Estimated by a model fitted to DFT

compound & method & remark & ideal work of separation (W$_{sep}$) [J/m²] \\
\hline
Pt$_2$Si(100) (I4/mmm)/Fe$_3$O$_4$(100) (Fd$\bar{3}$m) junction & ML-estimated r2SCAN+rVV10 & - & 1.9 \\
YOF(0001) (R$\bar{3}$m)/GeSb$_2$Te$_4$(0001) (R$\bar{3}$m) junction & ML-estimated r2SCAN+rVV10 & - & 0.2 \\
Pna21 BiInO3(010) on Pnma SrHfO3(001) & ML-estimated r2SCAN+rVV10 & - & 2.6 \\
P63/mmc Pt2B(0001) on Fm-3m Au(110) & ML-estimated r2SCAN+rVV10 & - & 2.9 \\
Pm-3m PdCu3(100) on P4/mbm Hf3Si2(100) & ML-estimated r2SCAN+rVV10 & - & 4.1 \\
Y$_2$BiO$_2$(101) (I4/mmm)/PdGe(011) (Pnma) junction & ML-estimated r2SCAN+rVV10 & - & 1.2 \\
Pt$_2$Si$_3$(0001) (P6$_3$/mmc)/Ag$_2$SO$_4$(111) (Fddd) junction & ML-estimated r2SCAN+rVV10 & this method failed a lab check: work of separation & 1.5 \\
Mg(10$\bar{1}$0) (P6$_3$/mmc)/MgTiO$_3$(01$\bar{1}$2) (R$\bar{3}$) junction & ML-estimated r2SCAN+rVV10 & this method failed a lab check: work of separation & 1.1 \\
NdTe(100) (Fm$\bar{3}$m)/Ba$_2$PdF$_6$(100) (Cmce) junction & ML-estimated r2SCAN+rVV10 & this method failed a lab check: work of separation & 1.5 \\
V$_5$Si$_3$(110) (I4/mcm)/NaF(100) (Fm$\bar{3}$m) junction & ML-estimated r2SCAN+rVV10 & this method failed a lab check: work of separation & 1 \\
I4/mmm WSi2(001) on Pm-3m LaPb3(100) & ML-estimated r2SCAN+rVV10 & - & 2.2 \\
Hf(10$\bar{1}$0) (P6$_3$/mmc)/Mg$_3$Sb$_2$(01$\bar{1}$1) (P$\bar{3}$m1) junction & ML-estimated r2SCAN+rVV10 & this method failed a lab check: work of separation & 1.9 \\